These calculated values have been blurred a little, so none is exact

At the approximate HSE06 level, the B_C-O_C pair in 4H-SiC shows a binding energy of the +1 complex of 0.85 eV.
At the approximate HSE06 level, a complex of Ca at a Hf site and interstitial Cu in monoclinic HfO2 shows a -1/-3 ionization level above the VBM of 5.11 eV.
At the approximate r2SCAN level, migration of interstitial indium in Al2O3 (R-3c) (corundum, charge +3) shows a migration barrier (in all three dimensions) of 3.14 eV.
At the approximate HSE06 level, the nearest-neighbour pair of the C_N substitutional defect and substitutional Al on the Ga site in wurtzite GaN shows a transition level above valence band (+3/0) of 0.06 eV.